Output of a DFT surrogate for real and hypothetical materials (not calculations).

At the ML-r2SCAN+rVV10 level, InSb5 [Cc] shows a bulk modulus of 33.8 GPa.